Machine-learning estimates, not calculations

Q: What does estimated r2SCAN+rVV10 give for Sr2Ru3O10(10-1) [C2/m] on Sr3Ti2O7(001) [I4/mmm] (remark: this method failed a lab check: work of separation)?
A: The work of separation is 0.9 J/m².

Task: estimate the estimated r2SCAN+rVV10 result for ZrSi2(001) [Cmcm] on V(110) [Im-3m].
Answer: work of separation 4 J/m²

Q: What does estimated r2SCAN+rVV10 give for RuO2(100) [P42/mnm] on Cr3C(011) [Pnma]?
A: The work of separation is 4.9 J/m².

Task: estimate the estimated r2SCAN+rVV10 result for TaMoN(001) [P4/nmm] on TmNiSb(110) [F-43m] (remark: this method failed a lab check: work of separation).
Answer: work of separation 1.8 J/m²

Q: What does estimated r2SCAN+rVV10 give for Bi3Se4(0001) [R-3m] on TaSi2(0001) [P6422]?
A: The work of separation is 1.4 J/m².

Task: estimate the estimated r2SCAN+rVV10 result for CaZnF4(101) [I41/a] on GaP(110) [F-43m].
Answer: work of separation 1.1 J/m²

Q: What does estimated r2SCAN+rVV10 give for Mo(110) on top of SrF2(110) (remark: this method failed a lab check: a work of adhesion's change between two substrates)?
A: The work of separation is 0.5 J/m².

Q: What does estimated r2SCAN+rVV10 give for Co2B(211) [I4/mcm] on Pt(110) [Fm-3m]?
A: The work of separation is 4.4 J/m².

Q: What does estimated r2SCAN+rVV10 give for Rh(111) on top of Zr-terminated SrZrO3(010) (remark: this method failed a lab check: a work of adhesion's change between two substrates)?
A: The work of separation is 1.6 J/m².

Q: What does estimated r2SCAN+rVV10 give for RuAl(100) [Pm-3m] on ScSi(010) [Cmcm]?
A: The work of separation is 4.4 J/m².

Q: What does estimated r2SCAN+rVV10 give for TaS2(0001) [P63/mmc] on ScGe(111) [Cmcm]?
A: The work of separation is 1.2 J/m².

Q: What does estimated r2SCAN+rVV10 give for V(110) [Im-3m] on RuGa2(001) [Fddd] (remark: this method failed a lab check: work of separation)?
A: The work of separation is 4.6 J/m².